To the reader: each result here is what a machine-learned model estimates the named functional would give, not a calculation or measurement. Some random noise has been added.

[surrogate HSE] The pairing energy (energy cost of separating the pair) for neutral pair from neutral constituents for a vacancy of Y next to C on Y's site in cubic Y2O3 (Ia-3) is about 5.24 eV.
With the surrogate HSE functional, the binding energy (positive if they attract) (between neutral defects) for a pair made of Se on the N site and interstitial Ti (Se_N–Ti_i) in c-boron nitride works out to 0.8 eV.
For reference, the surrogate HSE Eb for neutral pair from neutral constituents (positive = bound) for Co on In's site next to Nb on In's site in bixbyite In2O3 (Ia-3) is 0.2 eV.
For the solute segregation energy (energy with the dopant at its preferred interface site less that with it in the semiconductor) of the Cu_i defect at the TiAl₂/Si(110) interface (remark: an idealized interface), surrogate r²SCAN yields about -1.6 eV.
This section concerns the chlorine–niobium complex (Cl_O–Nb_i) in antiferrodistortive strontium titanium oxide, whose pair binding energy (positive means attraction) for neutral defects in surrogate HSE is 0.0 eV.
According to surrogate HSE, the binding energy of the complex (isolated defects minus complex) for neutral defects for a defect pair of a substitutional Hf impurity at the Al site and a substitutional Sr impurity at the Al site in theta-Al<sub>2</sub>O<sub>3</sub> equals 5.41 eV.
The table lists the surrogate HSE binding energy of the complex for neutral pair from neutral constituents (positive means attraction) for a vacancy of Ga next to interstitial Ag in zinc-blende GaAs (F-43m) as about 3.1 eV.
Checked the surrogate HSE overall binding energy for a dopant-vacancy complex of composition Bi2Se2V in Ge (remark: all defects neutral) and got 7.6 eV.
The surrogate HSE value of the complex binding energy (neutral pair from neutral constituents, positive if bound) for platinum at an interstitial site next to hydrogen substituting for oxygen in Si2N2O (#36) is 4.6 eV.
Property: E_b for neutral defects (> 0 is attractive); system: La on the Si site adjacent to a Mn interstitial defect in zinc-blende Si0.5Ge0.5 (ordered arrangement of the alloy atoms); surrogate HSE value: 1.84 eV.
The surrogate r²SCAN+rVV10 prediction for the relaxed separation work (lower of the values for leaving the impurity on the film or on the substrate) of an overlayer of Pb(111) on V-ended V₂AlC(0001) with an amount of F equivalent to 1.33 ML at the buried interface (remark: this method has passed no lab check, and failed one on pairs that react) is 0.4 J/m^2.
We report the surrogate r²SCAN+rVV10 relaxed work of separation for W-ended WC(0001) coated with RuAl(110), with 4.8e14 atoms/cm² of C at the boundary (remark: this method has passed no lab check, and failed one on pairs that react) as 4.7 J/m^2.
[surrogate r²SCAN] The segregation energy per atom (most stable interface position minus a position inside the semiconductor) for a single Sb atom replacing Ge at the interface of ZrSi₂ on Ge(110) (remark: an idealized interface) is -1.2 eV.
The surrogate HSE data give the defect binding energy (pair and separate parts all uncharged, positive means bound) for the first-neighbour pair formed by an extra Fe atom on the monolayer and the Se monovacancy in MoSe₂ monolayer as 2.19 eV.
